Estimated by a model fitted to DFT

Q: What does ML-HSE06 give for Cu on Sc's site next to Si on Sc's site in cubic Sc2O3 (space group Ia-3)?
A: The binding energy ((Cu_{Sc}-Si_{Sc})^3- formed from Cu_{Sc}^2- + Si_{Sc}^1-, positive = bound) is 0.24 eV.